Properties predicted by machine learning for real and hypothetical materials:

compound	symmetry	functional	frequency of the highest phonon mode [cm-1]
Cs3SrLiP8	R3, no. 146	ML-DFT-r2SCAN	470
SrRe2O8	P31m, no. 157	ML-DFT-r2SCAN	1033
CaSb2O6	C2/m, no. 12	ML-DFT-r2SCAN	738
FeMnZnF6	C2/c	ML-DFT-r2SCAN	504
Mg3HgS4	P-4m2	ML-r2SCAN+rVV10	410
Ru2ZnSiTe2S2	I-4	ML-DFT-r2SCAN	475
In3Ga2RuAuO11	I-4	ML-DFT-r2SCAN	730
CrTaO4	C2/m	ML-r2SCAN+U	966
Re3MoSe2S6	P3m1	ML-r2SCAN+rVV10	466
Pr2Tl3InS6	P4/nbm, no. 125	ML-r2SCAN+rVV10	313
K3PRuF12	P-421m, no. 113	ML-DFT-r2SCAN	861
BaCeAs2	P63/mmc, no. 194	ML-DFT-r2SCAN	190